Surrogate-model predictions for known or invented materials (not calculations):

We ran an ML model of the study of adsorption in HSE06+D4 (starting from r²SCAN's structures) on the (001) surface of FeZn8 (space group I4/mmm) and found that its ΔE_ads of H (HSE06-D4) is 0.1 eV.
We ran ML-r²SCAN+rVV10 with HSE06 band edges on Zr3GeO8(101) [I-42m] with a Bi(0001) [R-3m] overlayer (remark: this method failed a lab check) and found that its n-SBH is 2.4 eV.
We ran ML-DFT (r2SCAN) on Ni2P on ZnO(000-1) and found that its specific interfacial energy is 1.2 J/m².
When I4/mmm MoSi2(001) on Pna21 CdP2(010) is calculated with ML-r²SCAN+rVV10 (remark: this method failed a lab check), the interfacial work of separation is 1.3 J/m².
When Cs2Bi2Ti3O10 (space group C2/c) is calculated with ML-r²SCAN+U+rVV10, the heat of formation is -2.5 eV per atom.
When KNa8Li7Mn16F48 (space group P4/nmm) is calculated with ML-hybrid DFT (HSE06), the estimated energy band gap is 4.8 eV.
When Ho3TiCdIn3Mo3 (space group P-62m) is calculated with ML-DFT (r2SCAN), the bulk modulus is 99 GPa.
When Al17In12 (space group I-43m) is calculated with ML-DFT (r2SCAN), the bulk modulus is 60 GPa.
When KNdTiO4 (space group P4/nmm) is calculated with ML-hybrid DFT (HSE06), the high-frequency dielectric constant is 3.8.
We ran ML-r²SCAN+rVV10 with HSE06 band edges on KHgF3(110) [Pm-3m] on MoSe2(0001) [P63/mmc], coincidence cell 2 and found that its valence-band offset (KHgF3 minus MoSe2) is -1.5 eV.
When a NbRhB2(102) slab (space group Pnma) is calculated with an ML model of the study of adsorption in HSE06+D4 (starting from r²SCAN's structures), the ΔE_ads of Cl (HSE06-D4) is -2.2 eV.
When BaAl2Ge2O8 (space group P4/mmm) is calculated with ML-hybrid DFT (HSE06), the estimated energy band gap is 5.7 eV.
When largely disordered MgSn on a-Al2O3, interfacial oxygen 4.5 nm⁻² is calculated with ML-DFT (r2SCAN) (remark: a learned potential made the glass; this method failed a lab check), the Φ_m,eff is 3.8 eV.
When C13H12F3INb2 (space group P-1) is calculated with ML-r²SCAN+rVV10, the average electron effective mass is 12 m₀.
When Tl on top of ZnO(000-1) is calculated with ML-DFT (r2SCAN), the specific interfacial energy is 0.9 J/m².
We ran ML-HSE06 with spin–orbit coupling on the In0.1875Ga0.8125As0.75P0.25/ZnxCd1−xSe (x = 0.875) interface on a (110) Ge substrate (remark: this method failed a lab check) and found that its valence-band offset (In0.1875Ga0.8125As0.75P0.25 minus Zn0.875Cd0.125Se) is 0.8 eV.
When amorphous Zn72Hf21Si7 oxide is calculated with ML-DFT (r2SCAN) (remark: a learned potential made the glass), the low-frequency dielectric constant is 14.
When Ca5Mg2Ni2 (space group Cmce) is calculated with ML-DFT (r2SCAN), the bulk modulus is 29 GPa.
When YB12 on InAs(110) is calculated with ML-DFT (r2SCAN), the specific interfacial energy is 1.7 J/m².
We ran ML-r²SCAN+rVV10 on the MgB2(10−11)–CuPd(110) interface (remark: this method failed a lab check) and found that its interfacial work of separation is 3.3 J/m².
When GaCuSbAu2 (space group P-3m1) is calculated with ML-DFT (r2SCAN), the estimated energy band gap is 0.0 eV.
When SrLaGaO4 (space group Cmcm) is calculated with ML-DFT (r2SCAN), the electronic part of the relative permittivity at the r²SCAN level is 4.1.
When BeO(11-20) [P63mc] with a NbPd3(001) [I4/mmm] overlayer is calculated with ML-r²SCAN+rVV10 with HSE06 band edges (remark: this method failed a lab check), the n-SBH is 4.7 eV.
When the (001) surface of Sb2O5 (space group P41212) (from the bulk band edges) is calculated with ML-hybrid DFT (HSE06), the ionisation energy is 9.7 eV.